1. Sm2O3 (P-3m1): ML-r2SCAN ε∞ (r2SCAN) 4.33
2. NbAsO5 (#84): ML-r2SCAN ε∞ (r2SCAN) 4.16